Output of a DFT surrogate for materials that may not exist (not simulated directly).

ML-HSE run on MgN2Ti (P2/c), manganese replacing titanium (Mn_Ti) (remark: further charges may be stable) finished: transition level above valence band (+1/0) = 0.13 eV